Machine-learning estimates, not calculations

According to surrogate HSE06, Ca on Hf's site next to K on Hf's site in monoclinic HfO2 (P21/c) has an energy released by the reaction Ca_Hf(-2) + K_Hf(-3) → Ca_Hf–K_Hf(-5) of -1 eV.

According to surrogate HSE06, P on the O sublattice in the first coordination shell of Zr at a site normally held by Ga in beta-Ga2O3 (C2/m) has a binding energy (positive if they attract) (P_O(-1) + Zr_Ga(+1) → P_O–Zr_Ga(0)) of 0.1 eV.

According to ML-predicted HSE06, the F_O-Lu_Zr complex in baddeleyite (ZrO2) has a stabilization energy of the pair in F_O(+1) + Lu_Zr(0) → F_O–Lu_Zr(+1) of 0.2 eV.

At the ML-HSE06 level, the In_Hf-Mo_Hf complex in hafnon (HfSiO4) shows a pair binding energy for a Fermi level at the conduction band's bottom of -0.92 eV.